cubic Ge(111) covered by rhombohedral TlSbTe₂(011̄2) by ML-r2SCAN+rVV10 (remark: this method failed a lab check) -> work of separation 1.13 J/m²
L12 CuAu₃(110)/tetragonal ZnGa₂S₄(100) Schottky contact by ML-r2SCAN+rVV10 with HSE06 band edges (remark: this method failed a lab check) -> electron barrier 1.79 eV
AlTa4S8 [Pc] by ML-r2SCAN -> energy of formation -1.24 eV/atom
Ti₂CCl₂–single-layer InSe interface by ML-r2SCAN+rVV10 -> unrelaxed work of separation 0.22 J/m²
RbSc₂F₇ [Cmmm] by ML-r2SCAN+rVV10 -> shear modulus 41.5 GPa
SrY₆Sb₆As₂ [I4/mmm] by ML-r2SCAN+rVV10 -> plasma frequency 3.26 eV
I4/mmm In(001) on P212121 GeF2(011) by ML-r2SCAN+rVV10 with HSE06 band edges (remark: this method failed a lab check) -> electron barrier 2.01 eV
a-(Al₂O₃)₀.₆₂₁(HfO₂)₀.₂₇₆(Ta₂O₅)₀.₁₀₃ by ML-r2SCAN+rVV10 (remark: a learned potential made the glass) -> formation energy -3.28 eV/atom
Na₆Sr₃In₄Ge₅Te₁₄ [Pmn2₁] by ML-PBEsol -> estimated band gap 0.35 eV
TiCu3Si2 [P6/mmm], (10-11) surface by ML-r2SCAN -> surface energy 1.29 J/m2
tetragonal SnO₂(110) covered by cubic ZnS(110) by ML-r2SCAN+rVV10 (remark: this method failed a lab check) -> work of separation 0.78 J/m²
ZnBeSi2N4 [I-4], Sm on Zn's site by ML-r2SCAN with HSE06 band edges (remark: further charges may be stable; 4f levels left out) -> transition level above valence band (+1/0) 4.52 eV
orthorhombic Ti₉Se₂(010)/rhombohedral Ge₄As₂Te₇(0001) Schottky contact by ML-r2SCAN+rVV10 with HSE06 band edges (remark: this method failed a lab check) -> electron barrier 0.03 eV
amorphous Al43Si41Ta16 oxynitride with 14% N by an ML model of a learned potential -> density 3.60 g/cm³
Sr₂SiIr₃Al₄ [P4̄m2] by ML-r2SCAN -> bulk modulus 111 GPa
chalcopyrite silver aluminium telluride, Ag vacancy diffusion, ion charge: 1, path: the easiest by ML-HSE06 on a learned potential's paths -> migration barrier 0.51 eV
ZrTi₂O [Cmmm] by ML-r2SCAN+rVV10 -> bulk modulus 162 GPa
K₅SnP₃ [Cc] by ML-r2SCAN -> mean electron mass 0.34 m_e
LiAgYCl₅ [C2/c] by ML-r2SCAN+rVV10 -> estimated band gap 4.01 eV
rhombohedral YI₃(0001)/cubic Si(100) heterointerface, coincidence cell 3 by ML-r2SCAN+rVV10 with HSE06 band edges -> valence offset (film less substrate) -1.83 eV
hafnium(IV) carbonate [Pca2₁] by ML-r2SCAN -> mean linear thermal expansion at 300 K 8.2 ppm/K
SrZrO₃/BaSn₀.₂₅Zr₀.₇₅O₃ heterojunction grown on SrZr₀.₇₅Sn₀.₂₅O₃(001) by an ML model of a dielectric-dependent hybrid+SOC (remark: this method failed a lab check) -> electron barrier from the first layer into the second -0.16 eV
Cu(111)/RuSi(110) stack by ML-r2SCAN+rVV10 (remark: this method failed a lab check) -> work of separation 3.32 J/m²
Sr8Pd23AuO32 [I-4m2], (001) surface by ML-r2SCAN -> surface energy 1.87 J/m2